Approximate values: calculated results with some random noise added.

We consider a substitutional Ge impurity (Al or Ga site) at the Al₀.₅Ga₀.₅As/GaAs(001) interface (1.56×10¹⁴ atoms/cm²), for which the approximate r2SCAN energy of segregation to the interface from within GaAs is about -0.06 eV.
In the approximate HSE06 description of a complex of a Mg-on-Si substitution and a P-on-Si substitution in α-quartz SiO₂ (remark: the host may rearrange around Mg_Si–P_Si(+2); the host may rearrange around Mg_Si(+1); a lower state of Mg_Si(+1) may be missing), the pair binding energy (energy released on pairing) for Mg_{Si} (q = +1) + P_{Si} (q = +1) → (Mg_{Si}–P_{Si}) (q = +2) is 0.6 eV.
At the approximate r2SCAN level, the activation energy of the diffusion coefficient for the W–vacancy pair moving on the Rh sublattice in fcc Rh is about 3.8 eV.
If approximate r2SCAN is used for a complex of a Te monovacancy and H in an interstitial position in cubic ZnTe (remark: v_Te–H_i can rearrange into a lower defect), the resulting metastable trap level Et − Ev (+1/0) is about 1.8 eV.
Entry for a complex of an Al-on-La substitution and a N-on-O substitution in hexagonal La₂O₃: approximate HSE06 metastable trap depth Ec − Et (0/-1) = 2.91 eV.
Note that the approximate r²SCAN+rVV10 work of separation W_sep for cubic germanium (111) on silica (001) (I4̄2d) is about 1.5 J m⁻².
For the pair binding energy (energy released on pairing) for Si_{Hf} (q = -2) + V_{O} (q = 0) → (Si_{Hf}–V_{O}) (q = -2) for Si on Hf's site next to a vacancy of O in HfSiO4 (I41/amd), the approximate PBE0 value is 0.91 eV.
We report the approximate r²SCAN with HSE06 band edges p-type Schottky barrier for a film of PdCu₃ on AlGaAs₂ (110) (remark: this method failed its lab check) as 0.8 eV.
